{"compound": "AgCd2InS4", "space_group": "Pmn21, orthorhombic", "method": "ML-DD-r2SCANH with spin-orbit coupling", "predicted electronic band gap [eV]": 2.27}
{"compound": "NaBBa2Se2", "space_group": "R3m, rhombohedral", "method": "ML-DFT-HSE06", "predicted electronic band gap [eV]": 1.27}
{"compound": "Ag2Cd3SnP4", "space_group": "I4mm, tetragonal", "method": "ML-DFT-HSE06", "predicted electronic band gap [eV]": 0.00}
{"compound": "ScFe12SbOsPd2", "space_group": "F-43m, cubic", "method": "ML-DFT-HSE06", "predicted electronic band gap [eV]": 0.00}
{"compound": "Na3CuO2", "space_group": "Ibam, orthorhombic", "method": "ML-DFT-HSE06", "predicted electronic band gap [eV]": 2.69}
{"compound": "In4P2Te3", "space_group": "Imm2, orthorhombic", "method": "ML-DFT-HSE06", "predicted electronic band gap [eV]": 0.71}
{"compound": "AgInTe2O8", "space_group": "P2/c", "method": "ML-DFT-HSE06", "predicted electronic band gap [eV]": 1.33}
{"compound": "Ca2Ga4SnGeO12", "space_group": "R3", "method": "ML-DFT-HSE06", "predicted electronic band gap [eV]": 4.60}
{"compound": "EuY2F8", "space_group": "Cm, monoclinic", "method": "ML-DFT-HSE06", "predicted electronic band gap [eV]": 3.76}
{"compound": "K4Cu3HO6F6", "space_group": "P-1, triclinic", "method": "ML-DFT-HSE06", "predicted electronic band gap [eV]": 2.30}
{"compound": "BeTi2O5", "space_group": "Cmc21, orthorhombic", "method": "ML-DFT-HSE06", "predicted electronic band gap [eV]": 4.31}
{"compound": "VTe6P2O18", "space_group": "P21/c, monoclinic", "method": "ML-DFT-HSE06", "predicted electronic band gap [eV]": 2.98}
{"compound": "Pt2O3Se", "space_group": "C2", "method": "ML-DFT-HSE06", "predicted electronic band gap [eV]": 1.69}
{"compound": "Ba2H3(SH)", "space_group": "P21/m, monoclinic", "method": "ML-G0W0 with spin-orbit coupling", "predicted electronic band gap [eV]": 4.75}
{"compound": "W12Te2Se11S11", "space_group": "P31m", "method": "ML-DFT-HSE06", "predicted electronic band gap [eV]": 0.89}
{"compound": "BiGa(PO4)2", "space_group": "C2/m, monoclinic", "method": "ML-DFT-HSE06", "predicted electronic band gap [eV]": 5.23}